These calculated values have been blurred a little, so none is exact

[approximate HSE] monoclinic HfZrO₄ [Pc], Sr_Hf-Ta_Hf associate, ordered arrangement of the alloy atoms (remark: the host may rearrange around Sr_Hf–Ta_Hf(+1)): trap level E_t − E_v (1+/1−) = 0.93 eV
[approximate HSE] corundum (Al₂O₃), F_O-Ga_Al associate (remark: some electrons of Ga_Al(-2) may be the host's own): binding energy of the complex for (F_O-Ga_Al)¹⁻ from F_O¹⁺ + Ga_Al²⁻ (energy cost of separating the pair) = 2.05 eV
[approximate HSE] AlN, Be_Al-V_N associate (remark: at or just beyond a band edge in HSE06): trap level E_t − E_v (1−/2−) = 5.64 eV
[approximate HSE] GaN, Li_Ga-Sc_Ga associate: binding energy of the complex for (Li_Ga-Sc_Ga)¹⁻ from Li_Ga¹⁻ + Sc_Ga⁰ (energy cost of separating the pair) = -0.17 eV
[approximate HSE] low quartz (SiO₂), F_O-Hᵢ associate: binding energy of the complex for p-type limit, E_F = E_v (energy cost of separating the pair) = -0.57 eV
[approximate HSE] monoclinic HfO₂, V_O-V_O associate: trap level E_t − E_v (2+/1+) = 3.28 eV
[approximate HSE] InGaZnO4 [P2/m], Sn on In's site next to Zn on Ga's site, an ordered alloy: binding energy of the complex for (Sn_In-Zn_Ga)⁰ from Sn_In¹⁺ + Zn_Ga¹⁻ (energy cost of separating the pair) = 0.16 eV
[approximate HSE] diamond cubic Si [Fd-3m], Sb on Si's site next to Sn on Si's site: binding energy of the complex for n-type limit, E_F = E_c (energy cost of separating the pair) = -0.18 eV